## AlGaAs2(110)/NbPt2 interface
ML-DFT-r2SCAN results
interfacial energy per unit area (γ_int): 0.86 J/m^2

## zinc telluride (110)/NiBi2 interface
ML-DFT-r2SCAN results
interfacial energy per unit area (γ_int): 0.48 J/m^2

## ScNi2 on ZnTe(110)
ML-DFT-r2SCAN results
interfacial energy per unit area (γ_int): 0.37 J/m^2

## germanium(111)/dimolybdenum nitride interface
ML-DFT-r2SCAN results
interfacial energy per unit area (γ_int): 1.13 J/m^2

## Ga2AsSb(001)/scandium interface
ML-DFT-r2SCAN results
interfacial energy per unit area (γ_int): -2.91 J/m^2

## zinc oxide (10-10)/Pd2Ga interface
ML-DFT-r2SCAN results
interfacial energy per unit area (γ_int): 1.28 J/m^2

## Ga2AsSb(110)/scandium phosphide interface
ML-DFT-r2SCAN results
interfacial energy per unit area (γ_int): 0.70 J/m^2

## cadmium selenide (0001)/Gd3Si5 interface
ML-DFT-r2SCAN results
interfacial energy per unit area (γ_int): -0.97 J/m^2

## boron arsenide (001)/pentatitanium trisilicide interface
ML-DFT-r2SCAN results
interfacial energy per unit area (γ_int): 0.98 J/m^2

## boron arsenide (001)/nickel monoboride interface
ML-DFT-r2SCAN results
interfacial energy per unit area (γ_int): 1.16 J/m^2

## 4H-SiC(0001)/niobium nitride interface
ML-DFT-r2SCAN results
interfacial energy per unit area (γ_int): -0.13 J/m^2

## indium arsenide (110)/ZrNi2Ga interface
ML-DFT-r2SCAN results
interfacial energy per unit area (γ_int): 0.30 J/m^2

## VB2 on CdZnTe2(001)
ML-DFT-r2SCAN results
interfacial energy per unit area (γ_int): 1.76 J/m^2

## InAlAs2(001)/ScPd2Ga interface
ML-DFT-r2SCAN results
interfacial energy per unit area (γ_int): 0.41 J/m^2

## O-terminated diamond(100)/BeCu interface
ML-DFT-r2SCAN results
interfacial energy per unit area (γ_int): -4.62 J/m^2

## aluminum arsenide (110)/NbNi3 interface
ML-DFT-r2SCAN results
interfacial energy per unit area (γ_int): 1.03 J/m^2